Estimates, from a fitted model

For each compound: ML-estimated bandgap [electronvolts]; ML-estimated thermal expansion coefficient α [10⁻⁶/K]; ML-estimated static dielectric constant ε_s; ML-estimated melting temperature [kelvin]; ML-estimated Debye temperature [K]
Si0.97Ge0.03: 1.08 2.9 11.6 1548 605
CaSrSeF: 2.71 20 9.9 1641 302
HgAgTlGeTe<sub>4</sub>: 0.47 17 33.1 784 131
Er<sub>2</sub>FeNa<sub>3</sub>O<sub>6</sub>: 2.71 13 13.8 1574 426
La<sub>2.95</sub>Fe<sub>0.05</sub>InGe<sub>0.5</sub>S<sub>7</sub>: 2.16 11 17.1 1553 272
Sn<sub>0.5</sub>Ge<sub>0.5</sub>S: 1.37 14 24.9 919 240
RbSnBr<sub>0.5</sub>Cl<sub>2.5</sub>: 3.08 29 15.9 563 155
Ni0.3Zn0.7Al2O4: 5.16 7.8 8.3 2161 760
Tb<sub>0.2</sub>Ho<sub>0.8</sub>BiO<sub>3</sub>: 2.93 10 34.7 1642 297
InCrS (P2<sub>1</sub>/c): 0.79 14 17.5 1254 270
Hg<sub>3</sub>AsS<sub>4</sub>I<sub>0.02</sub>Cl<sub>0.98</sub>: 2.46 19 21.7 804 164
Ag<sub>5</sub>AsS<sub>4</sub>Cl<sub>2</sub>: 2.08 19 11.6 768 164
GaSmO<sub>3</sub>: 4.94 9 19.6 2025 513
AgZn<sub>3</sub>PS<sub>6</sub>: 2.86 10 9.2 1220 292
La<sub>4</sub>MnSb<sub>2</sub>S<sub>10</sub>: 1.55 12 22.8 1433 254
Bi<sub>2</sub>Nb<sub>2</sub>CaO<sub>9</sub>: 3.64 9 57 1540 368